| compound | functional | unrelaxed work of separation W_sep [J m-2] |
|---|---|---|
| monolayer PtSe2 on TiN(100) | ML-r2SCAN+rVV10 | 1.0 |